Properties predicted by machine learning:

ML-DFT (r2SCAN) run on crystalline W3TiN4 on amorphous ZrO2 with 4.5 O/nm² between them (remark: a learned potential made the glass) finished: unrelaxed work of separation = 4.60 J/m²
ML-HSE06 + spin-orbit coupling run on GaAsSb (Sb content 12.5%)/AlGaAs (Al content 43.75%) interface, pseudomorphic on GaAs(001) (remark: this method failed a lab check) finished: electron barrier from the first layer into the second = 0.39 eV
ML-r2SCAN+rVV10 run on monoclinic InSiS (space group #10) finished: formation energy = -0.43 eV per atom
ML-DFT (r2SCAN) run on cubic Sn (space group #227), dilute Zr solute finished: heat of solution from its element = 1.67 eV
ML-r2SCAN+rVV10 run on triclinic HgIn2Se3S (space group #1) (remark: without LO-TO splitting) finished: highest zone-center phonon = 298 cm⁻¹
ML-r2SCAN with HSE06 band edges run on monoclinic LaCuTeS (space group #14), Mg substitutional on La (remark: further charges may be stable) finished: transition level above valence band (0/-1) = 0.01 eV
ML-r2SCAN+rVV10 run on LaH2ClO6 (space group P21/c) finished: shear modulus = 23.0 GPa
ML-HSE06 + spin-orbit coupling run on Zn0.5Cd0.5Se/In0.4375Al0.1875Ga0.375As0.875P0.125 on In0.75Al0.25As(001) (remark: this method failed a lab check) finished: electron barrier from the first layer into the second = -0.04 eV
ML-hybrid DFT (HSE06) run on TlCr5S8 (space group C2/m) finished: electronic permittivity = 8.8
ML-DFT-PBEsol run on orthorhombic Ag3Sn6As (space group #31) finished: shear modulus = 18.8 GPa
ML-r2SCAN+rVV10 run on SrF2(111) grown on AlGaAs2(112) [zincblende (110)] (remark: this method failed a lab check) finished: work of separation = 0.87 J/m²
an ML model of a learned potential run on amorphous Ga29Ge4S28Te39 finished: density = 4.57 g/cm³
ML-r2SCAN+rVV10 run on orthorhombic YMnInSe3 (space group #62) finished: hole mass = 1.19 m_e
ML-DFT (r2SCAN) run on tetragonal LaSc2Pd9 (space group #139) finished: predicted band gap = 0.00 eV
ML-DFT (r2SCAN) run on hexagonal Zr3NiSn5 (space group #189) finished: predicted band gap = 0.00 eV
ML-DFT (r2SCAN) run on cubic Fe (space group #223), dilute Ni solute finished: heat of solution from its element = 0.03 eV
ML-DFT (r2SCAN) run on orthorhombic Mg2H3F (space group #62) finished: formation energy = -1.10 eV per atom
ML-r2SCAN+rVV10 run on Ce(111) on Mo2C(110) (ζ-Fe2N structure) (remark: this method failed a lab check) finished: work of separation = 3.82 J/m²
an ML model of the study of a defect (r2SCAN+rVV10, against HSE06's band edges) run on chalcopyrite MgSnSb2, Al substitutional on Sn (remark: further charges may be stable) finished: defect's formation energy in mid-gap, under the growth that favours it = 0.17 eV
ML-r2SCAN+rVV10 run on ML MoSSe (S side down) on an IrTe2 electrode finished: unrelaxed work of separation = 0.32 J/m²
ML-DFT (r2SCAN) run on hexagonal HfZr2Al20Cu23 (space group #186), neutral missing Zr atom, Zr-rich finished: formation energy = 2.45 eV
ML-DFT (r2SCAN) run on orthorhombic Mn2Au3Si (space group #63) finished: plasma frequency = 3.75 eV
ML-DFT (r2SCAN) run on orthorhombic BaIr2BP (space group #38) finished: formation energy = -0.77 eV per atom
ML-hybrid DFT (HSE06) run on orthorhombic Sc2Si4O11 (space group #20) finished: predicted band gap = 6.49 eV